Surrogate-model predictions

3C-SiC, Ti_C-Ti_Si complex by ML-estimated HSE06 => binding energy (positive if they attract) (Fermi level at the conduction band's bottom) 0.33 eV